Surrogate-model predictions

compound, method, ideal work of separation (W_sep) [J/m^2]
Pmn21 WTe2 (001) grown on P63/mcm Ti5Si3 (10-11), estimated r²SCAN+rVV10, 1.44